These calculated values have been blurred a little, so none is exact.

The (+1/-1) CTL above the VBM for F at the O position (FO) in α-BeO, according to approximate PBE0, is about 7.93 eV.
Within approximate DFT-HSE06, the (-1/-2) CTL above the VBM for C at the O position (CO) in corundum (Al$_{2}$O$_{3}$) comes to about 5.6 eV.
In this work, the acceptor ionization energy (0/-1) for a pair made of Sr at the Hf position and an interstitial Cu atom ($\mathrm{Sr_{Hf}}$–$\mathrm{Cu_{i}}$) in monoclinic HfO$_{2}$ at the approximate DFT-r2SCAN level is about 2.0 eV.
Within the approximate DFT-r2SCAN approximation, the (+1/0) CTL above the VBM for a pair made of Mg at the Hf position and Sc at the Hf position (MgHf–ScHf) in polar orthorhombic HfO$_{2}$ (Pca2$_{1}$) (remark: the host may rearrange around Mg_Hf–Sc_Hf(+1)) takes the value -0.42 eV.
Q: What is the approximate DFT-r2SCAN (0/-2) CTL above the VBM for a pair made of N at the O position and Zr at the Sc position (NO–ZrSc) in cubic Sc$_{2}$O$_{3}$ (Ia-3)? A: about 4.16 eV.
The value we adopt for the approximate DFT-r2SCAN (+1/0) CTL above the VBM of a pair made of B at the C position and B at the Si position (BC–BSi) in beta-SiC is about 0.0 eV.
For a pair made of Al at the Hf position and Ta at the Hf position (AlHf–TaHf) in ferroelectric orthorhombic HfO$_{2}$, approximate DFT-r2SCAN gives the (-1/-2) CTL above the VBM as 4.78 eV.
For Cd on Ga's site next to S on N's site in wurtzite GaN (P63mc), the (+1/0) CTL above the VBM expected from approximate DFT-r2SCAN is 0.25 eV.
With exchange and correlation described by approximate DFT-r2SCAN, the (+1/0) CTL above the VBM for N on O's site next to Sr on Hf's site in HfZrO4 (Pc, an ordered alloy) is 1.51 eV.
For a pair made of Ge at the Al position and Zn at the Al position (GeAl–ZnAl) in alpha-Al$_{2}$O$_{3}$, approximate DFT-r2SCAN gives the (+2/+1) CTL above the VBM as about -0.07 eV.
With exchange and correlation described by approximate PBE0, the (0/-2) CTL above the VBM for a pair made of Ca at the Zr position and Sr at the Zr position (CaZr–SrZr) in monoclinic ZrO$_{2}$ (P2$_{1}$/c) (remark: the host may rearrange around Ca_Zr–Sr_Zr(0); the host may rearrange around Ca_Zr–Sr_Zr(-2)) is about 1.5 eV.
For the acceptor ionization energy (0/-1) of a pair made of Ti at the Zr position and an O monovacancy (TiZr–VO) in monoclinic ZrO$_{2}$ (P2$_{1}$/c), approximate DFT-HSE06 yields 4.2 eV.
Checked the approximate PBE0 (+2/+1) CTL above the VBM for a pair made of F at the O position and a Mg monovacancy (FO–VMg) in B1 MgO and got 0.33 eV.
For the (+4/+3) CTL above the VBM of a pair made of N at the O position and antisite Si on the Hf sublattice (NO–SiHf) in hafnon (HfSiO$_{4}$) (remark: N_O–Si_Hf(+4) may not be converged), approximate PBE0 yields 1.11 eV.
